## In0.5Ga0.5P–InP heterointerface, coherently strained to (001)-oriented GaSb
ML-HSE06 + SOC results
remark: this method failed a lab check
band offset CBM(second layer) − CBM(first layer): -0.03 eV

## Zn0.4375Cd0.5625Se–In0.375Al0.625As0.75P0.25 heterointerface, coherently strained to (001)-oriented InP
ML-HSE06 + SOC results
remark: this method failed a lab check
band offset CBM(second layer) − CBM(first layer): 0.66 eV

## Zn0.6875Cd0.3125Se–GaP0.875Sb0.125 heterointerface, coherently strained to (001)-oriented InP
ML-HSE06 + SOC results
remark: this method failed a lab check
band offset CBM(second layer) − CBM(first layer): 0.08 eV

## InAs–In0.6875Al0.3125P heterointerface, coherently strained to (110)-oriented In0.375Al0.625As
ML-HSE06 + SOC results
remark: this method failed a lab check
band offset CBM(second layer) − CBM(first layer): 0.75 eV

## In0.75Al0.25As0.375Sb0.625/In0.875Al0.125Sb on MgTe(110)
ML-HSE06 + SOC results
remark: this method failed a lab check
band offset CBM(second layer) − CBM(first layer): 0.38 eV

## In0.25Ga0.75As0.1875Sb0.8125–In0.125Ga0.875Sb heterointerface, coherently strained to (001)-oriented InAs
ML-HSE06 + SOC results
remark: this method failed a lab check
band offset CBM(second layer) − CBM(first layer): 0.22 eV

## GaAs0.0625Sb0.9375–CdS heterointerface, coherently strained to (001)-oriented GaAs
ML-HSE06 + SOC results
remark: this method failed a lab check
band offset CBM(second layer) − CBM(first layer): -0.67 eV

## Si0.5Ge0.4375Sn0.0625–Si0.5Ge0.5 heterointerface, coherently strained to (110)-oriented Ge
ML-HSE06 + SOC results
remark: this method failed a lab check
band offset CBM(second layer) − CBM(first layer): -0.03 eV

## Hg0.625Cd0.375Se–Hg0.6875Zn0.3125Te heterointerface, coherently strained to (001)-oriented GaSb
ML-HSE06 + SOC results
remark: this method failed a lab check
band offset CBM(second layer) − CBM(first layer): 0.67 eV

## Hg0.3125Zn0.6875S0.1875Se0.8125–AlAs0.5625P0.4375 heterointerface, coherently strained to (001)-oriented GaAs
ML-HSE06 + SOC results
remark: this method failed a lab check
band offset CBM(second layer) − CBM(first layer): 0.58 eV

## In0.8125Al0.1875As–In0.875Ga0.125P heterointerface, coherently strained to (001)-oriented GaAs0.5Sb0.5
ML-HSE06 + SOC results
remark: this method failed a lab check
band offset CBM(second layer) − CBM(first layer): 0.23 eV

## In0.1875Al0.8125As–GaAs heterointerface, coherently strained to (001)-oriented AlAs0.8125P0.1875
ML-HSE06 + SOC results
remark: this method failed a lab check
band offset CBM(second layer) − CBM(first layer): -0.08 eV

## InP–In0.3125Al0.5625Ga0.125P0.625Sb0.375 heterointerface, coherently strained to (001)-oriented AlAs0.125Sb0.875
ML-HSE06 + SOC results
remark: this method failed a lab check
band offset CBM(second layer) − CBM(first layer): 0.49 eV

## In0.8125Ga0.1875As/AlAs0.3125Sb0.6875 on InP(001)
ML-HSE06 + SOC results
remark: this method failed a lab check
band offset CBM(second layer) − CBM(first layer): 1.03 eV

## CdS0.8125Te0.1875–In0.75Al0.25As heterointerface, coherently strained to (110)-oriented InP
ML-HSE06 + SOC results
remark: this method failed a lab check
band offset CBM(second layer) − CBM(first layer): 0.17 eV

## Al0.375Ga0.625Sb–AlAs0.5625Sb0.4375 heterointerface, coherently strained to (001)-oriented InP
ML-HSE06 + SOC results
remark: this method failed a lab check
band offset CBM(second layer) − CBM(first layer): -0.13 eV

## GaP0.25Sb0.75–GaSb heterointerface, coherently strained to (001)-oriented In0.75Al0.25As
ML-HSE06 + SOC results
remark: this method failed a lab check
band offset CBM(second layer) − CBM(first layer): 0.21 eV

## Si0.125Ge0.875–GaAs0.625Sb0.375 heterointerface, coherently strained to (001)-oriented Al0.875Ga0.125As
ML-HSE06 + SOC results
remark: this method failed a lab check
band offset CBM(second layer) − CBM(first layer): 0.06 eV

## In0.3125Al0.3125Ga0.375As0.625Sb0.375–InP0.4375Sb0.5625 heterointerface, coherently strained to (001)-oriented GaSb
ML-HSE06 + SOC results
remark: this method failed a lab check
band offset CBM(second layer) − CBM(first layer): -0.11 eV

## In0.4375Al0.5625Sb–In0.375Al0.625Sb heterointerface, coherently strained to (001)-oriented InP
ML-HSE06 + SOC results
remark: this method failed a lab check
band offset CBM(second layer) − CBM(first layer): 0.00 eV

## Zn0.5625Cd0.4375Se–Hg0.1875Cd0.8125S heterointerface, coherently strained to (001)-oriented InP
ML-HSE06 + SOC results
remark: this method failed a lab check
band offset CBM(second layer) − CBM(first layer): -0.49 eV

## In0.375Al0.625N–In0.125Al0.5Ga0.375N heterointerface, coherently strained to (10−10)-oriented GaN
ML-HSE06 + SOC results
remark: this method failed a lab check
band offset CBM(second layer) − CBM(first layer): 0.52 eV

## Al0.5Ga0.5As0.3125P0.6875–GaAs0.4375P0.5625 heterointerface, coherently strained to (001)-oriented GaAs
ML-HSE06 + SOC results
remark: this method failed a lab check
band offset CBM(second layer) − CBM(first layer): 0.23 eV

## In0.125Al0.125Ga0.75As–Si0.71875Ge0.28125 heterointerface, coherently strained to (001)-oriented GaAs0.875P0.125
ML-HSE06 + SOC results
remark: this method failed a lab check
band offset CBM(second layer) − CBM(first layer): -0.38 eV

## GaSb–In0.8125Ga0.1875P heterointerface, coherently strained to (001)-oriented InP
ML-HSE06 + SOC results
remark: this method failed a lab check
band offset CBM(second layer) − CBM(first layer): -0.50 eV

## Zn0.4375Cd0.5625S/Si0.78125Ge0.21875 on InAs(001)
ML-HSE06 + SOC results
remark: this method failed a lab check
band offset CBM(second layer) − CBM(first layer): -0.37 eV

## In0.25Ga0.75As–AlAs0.8125Sb0.1875 heterointerface, coherently strained to (001)-oriented AlAs0.875Sb0.125
ML-HSE06 + SOC results
remark: this method failed a lab check
band offset CBM(second layer) − CBM(first layer): 0.46 eV

## ZnS0.125Se0.875–In0.4375Ga0.5625As0.8125P0.1875 heterointerface, coherently strained to (001)-oriented InP
ML-HSE06 + SOC results
remark: this method failed a lab check
band offset CBM(second layer) − CBM(first layer): -0.47 eV

## In0.5Ga0.5As–Hg0.375Cd0.625S heterointerface, coherently strained to (001)-oriented In0.625Al0.375P
ML-HSE06 + SOC results
remark: this method failed a lab check
band offset CBM(second layer) − CBM(first layer): -0.46 eV

## AlAs0.625Sb0.375–In0.5625Al0.25Ga0.1875As heterointerface, coherently strained to (001)-oriented InP
ML-HSE06 + SOC results
remark: this method failed a lab check
band offset CBM(second layer) − CBM(first layer): -0.59 eV

## In0.4375Ga0.5625As0.5625P0.4375–AlAs heterointerface, coherently strained to (001)-oriented InP
ML-HSE06 + SOC results
remark: this method failed a lab check
band offset CBM(second layer) − CBM(first layer): 0.38 eV

## In0.4375Ga0.5625As–In0.5Ga0.5As0.125P0.875 heterointerface, coherently strained to (110)-oriented GaAs
ML-HSE06 + SOC results
remark: this method failed a lab check
band offset CBM(second layer) − CBM(first layer): 0.40 eV